Estimated by a model fitted to DFT

## wurtzite AlN in P63mc, K on Al's site next to interstitial N
ML-HSE06 results
remark: shallow levels aren't counted
charge-state transition level (−/2−) referenced to the VBM: 3.63 eV

## monoclinic zirconium(IV) oxide in P2₁/c, defect pair of a P-for-Zr substitution and a Sc-for-Zr substitution (P_Zr–Sc_Zr)
surrogate HSE06 results
remark: shallow levels aren't counted
charge-state transition level (2+/+) referenced to the VBM: 0.28 eV

## HfO2 in Pca21, La on Hf's site next to Li on Hf's site
estimated HSE06 results
remark: shallow levels aren't counted
charge-state transition level (0/−) referenced to the VBM: 1.13 eV

## monoclinic gallium sesquioxide, defect pair of a Mo-for-Ga substitution and a S-for-O substitution (Mo_Ga–S_O)
surrogate HSE06 results
remark: shallow levels aren't counted
charge-state transition level (5+/3+) referenced to the VBM: 0.88 eV

## zincite (zinc monoxide), defect pair of an I-for-O substitution and the N interstitial (I_O–Nᵢ)
estimated HSE06 results
remark: shallow levels aren't counted
charge-state transition level (2+/+) referenced to the VBM: 0.6 eV

## α-quartz silicon(IV) oxide, defect pair of the Li interstitial and an O self-interstitial (Liᵢ–Oᵢ)
surrogate HSE06 results
remark: shallow levels aren't counted
charge-state transition level (+/0) referenced to the VBM: 2.7 eV

## periclase (magnesium monoxide), defect pair of the Mg vacancy and the Mn interstitial (V_Mg–Mnᵢ)
surrogate HSE06 results
remark: shallow levels aren't counted
charge-state transition level (3+/2+) referenced to the VBM: 0.81 eV

## 3C-carborundum, defect pair of a K-for-C substitution and an O-for-C substitution (K_C–O_C)
estimated HSE06 results
remark: shallow levels aren't counted
charge-state transition level (3+/2+) referenced to the VBM: 0.29 eV

## zincblende indium monophosphide, defect pair of a C-for-P substitution and a Mo-for-In substitution (C_P–Mo_In)
surrogate HSE06 results
remark: shallow levels aren't counted
charge-state transition level (+/0) referenced to the VBM: 0.84 eV

## ZrSiO4 in I41/amd, Mg on Si's site next to Zn on Si's site
ML-predicted HSE06 results
remark: shallow levels aren't counted
charge-state transition level (2−/3−) referenced to the VBM: 2.22 eV

## hexagonal lanthanum sesquioxide in P3̄m1, defect pair of a C-for-O substitution and a Si-for-O substitution (C_O–Si_O)
ML-predicted HSE06 results
remark: shallow levels aren't counted
charge-state transition level (2−/4−) referenced to the VBM: 4.6 eV

## hafnium zirconate in Pc, defect pair of a La-for-Zr substitution and an O self-interstitial (La_Zr–Oᵢ), chemically ordered alloy
ML-predicted HSE06 results
remark: shallow levels aren't counted
charge-state transition level (−/3−) referenced to the VBM: 2.37 eV

## cuprite (red copper oxide), defect pair of a Br-for-O substitution and the Mn interstitial (Br_O–Mnᵢ)
ML-HSE06 results
remark: shallow levels aren't counted
charge-state transition level (2+/+) referenced to the VBM: 0.15 eV

## β-trisilicon tetranitride in P6₃/m, defect pair of a C-for-Si substitution and the vanadium interstitial
ML-estimated HSE06 results
remark: shallow levels aren't counted
charge-state transition level (2−/3−) referenced to the VBM: 4.67 eV

## hexagonal boron nitride, defect pair of a Ga-for-N substitution and the N vacancy (Ga_N–V_N)
ML-HSE06 results
remark: shallow levels aren't counted
charge-state transition level (−/2−) referenced to the VBM: 5.08 eV

## corundum (aluminum(III) oxide), defect pair of a Li-for-Al substitution and the Na interstitial (Li_Al–Naᵢ)
ML-HSE06 results
remark: shallow levels aren't counted
charge-state transition level (0/−) referenced to the VBM: 1.1 eV

## zincblende gallium monoarsenide, defect pair of an As-on-Ga antisite and the As vacancy (As_Ga–V_As)
estimated HSE06 results
remark: shallow levels aren't counted
charge-state transition level (+/0) referenced to the VBM: 0.9 eV

## disilicon dinitride oxide in Cmc2₁, defect pair of an O-on-N antisite and the vanadium interstitial
estimated HSE06 results
remark: shallow levels aren't counted
charge-state transition level (+/0) referenced to the VBM: 3.37 eV

## 2H-MoS2 in P63/mmc, Ca on Mo's site next to Lu on Mo's site
ML-estimated HSE06 results
remark: shallow levels aren't counted
charge-state transition level (−/2−) referenced to the VBM: 0.86 eV